Surrogate-model predictions

crystal & case & theory & pairing energy for Mn_In (q = +1) + F_i (q = 0) ⇌ (Mn_In–F_i) (q = +1) (positive = bound) [eV] \\
\hline
bixbyite diindium trioxide & manganese-fluorine pair (Mn_In–F_i) & ML-predicted HSE06 & 0.58 \\